# Values estimated by a neural network for possibly hypothetical materials (not calculations)

an ML model of a dielectric-dependent hybrid + spin-orbit coupling run on Ba₀.₅Ca₀.₅Hf₀.₂₅Sn₀.₇₅O₃/PbSnₓTi₁₋ₓO₃ (x = 0.25) interface (substrate: LaAl₀.₂₅Sc₀.₇₅O₃(001)) (remark: this method failed a lab check) finished: ΔEv (Ba₀.₅Ca₀.₅Hf₀.₂₅Sn₀.₇₅O₃ relative to PbSn₀.₂₅Ti₀.₇₅O₃) = -1.63 eV